Estimated by a model fitted to DFT

hexagonal CdSe (11-20) grown on cubic KBr (100) was studied in estimated r2SCAN+rVV10, where its ideal work of separation equals 0.21 J m⁻². tetragonal CoPt (101) grown on tetragonal FePt (001) was studied in estimated r2SCAN+rVV10, where its ideal work of separation equals 4.78 J m⁻². Fm-3m Cu(111) on Cmce Ga(001) was studied in estimated r2SCAN+rVV10, where its ideal work of separation equals 2.49 J m⁻². delafossite PtCoO2 (0001) grown on tetragonal Mo5Si3 (110) was studied in estimated r2SCAN+rVV10, where its ideal work of separation equals 6.34 J m⁻².